Task: estimate the ML-r2SCAN+rVV10 result for amorphous In32Mg28Ag27Bi13 oxide (remark: a learned potential made the glass).
Answer: Young's modulus 81 GPa